Crystal, Functional, Remark, Work of separation (WoS) [J/m2]
antiperovskite Na3OCl(100) on tetragonal LaOBr(001), ML-r2SCAN+rVV10, this method failed a lab check, 0.38
"tetragonal ZnF2(100) on orthorhombic SrHfO3(101), coincidence cell 2", ML-r2SCAN+rVV10, this method failed a lab check, 1.63
Fm-3m Cu(100) on Pnma SrH2(011), ML-r2SCAN+rVV10, this method failed a lab check, 1.38
hexagonal WC(10-10) on Th3P4-type Th3Sb4(110), ML-r2SCAN+rVV10, this method failed a lab check, 2.35
"I4/mmm K2MgH4(001) on P63mc InN(0001)B, fit 2", ML-r2SCAN+rVV10, this method failed a lab check, 1.20
"zinc-blende ZnTe(110) on bcc Li(111), coincidence cell 2", ML-r2SCAN+rVV10, this method failed a lab check, 1.33
P4/nmm PrOBr(001) on P-3m1 Mg3Sb2(10-11), ML-r2SCAN+rVV10, this method failed a lab check, 0.26
I4/mcm Ni2B(101) on P-3m1 CaCd2As2(0001), ML-r2SCAN+rVV10, this method failed a lab check, 2.06